Surrogate-model predictions

Crystal	System	Theory	Result
low quartz (silica)	tin replacing silicon neighboring selenium replacing oxygen (Sn$_{Si}$–Se$_{O}$)	surrogate HSE	binding energy of the complex ((Se$_{O}$-Sn$_{Si}$) (q = +1) formed from Se$_{O}$ (q = +1) + Sn$_{Si}$ (q = 0), positive = bound) 0.69 eV
periclase (magnesium oxide)	zinc replacing magnesium neighboring zinc replacing magnesium (Zn$_{Mg}$–Zn$_{Mg}$)	estimated HSE	binding energy of the complex (neutral defects, positive = bound) 0.1 eV